crystal, symmetry, method, bulk modulus [GPa]
TiFeIrGa, R3, ML-r2SCAN, 193